# Predictions of a model fitted to DFT for real and hypothetical materials

[ML-HSE06+SOC] junction between Si0.5Ge0.5 and Si0.71875Ge0.28125, strained to Si0.375Ge0.625 (001) (remark: this method failed a lab check): valence band offset ΔEv (positive if lower in Si0.71875Ge0.28125) = 0.11 eV
[ML-r2SCAN+rVV10 with HSE06 band edges] Mo (110) coating on Ta2O5 (111) (B-type pentoxide structure): Schottky barrier height for electrons = 0.82 eV